Rough figures, taken from calculations and perturbed at random

Within approximate HSE06, the Zr_Hf-Li_i pair in monoclinic HfO2 (remark: some electrons of Zr_Hf–Li_i(0) may be the host's own; some electrons of Zr_Hf–Li_i(-1) may be the host's own) is found to have a transition level above valence band (0/-1) of 5.28 eV.